Throughout this document, values are a machine-learned model's estimates of what the named functional would produce, not calculations or measurements. Some random noise has been added.

Using estimated hybrid DFT (HSE06), we find that the binding energy (positive if they attract) (between neutral defects) for Fe(Ge)-Cl(i) in diamond-cubic germanium is 0.7 eV.
With the estimated hybrid DFT (HSE06) functional, the association energy (positive if bound) for neutral defects for a beryllium substitutional complexed with the copper interstitial in α-germanium works out to 1.5 eV.
With the estimated hybrid DFT (HSE06) functional, the pairing energy for neutral pair from neutral constituents (positive if bound) for N on Ge's site next to interstitial Pd in zinc-blende SiGe (F-43m, an ordered alloy) works out to 1.4 eV.
In the case of a single platinum interstitial added to the Mg2V complex in Si (remark: all defects neutral), the incremental interstitial binding energy from estimated hybrid DFT (HSE06) is 2.8 eV.
Estimated hybrid DFT (HSE06) incremental interstitial binding energy for the complex formed when the N_i defect joins a complex of one vacancy and two Be on adjoining lattice sites in diamond-cubic Ge (No. 227) (remark: all defects neutral): 4.09 eV.
In the estimated hybrid DFT (HSE06) description of interstitial H next to interstitial Ta in diamond-cubic Ge (Fd-3m), the binding energy (positive if they attract) (between neutral defects) is about 1.95 eV.
For the E$_{bind}$ for neutral defects (isolated defects minus complex) of a nearest-neighbor Ag$_{\mathrm{i}}$–Na$_{\mathrm{i}}$ pair in germanium, estimated hybrid DFT (HSE06) yields about 1.11 eV.
Using estimated hybrid DFT (HSE06), we find that the binding energy (isolated defects minus complex) for neutral defects for Re on Ge's site next to interstitial Mo in diamond-cubic Ge (Fd-3m) is 2.3 eV.
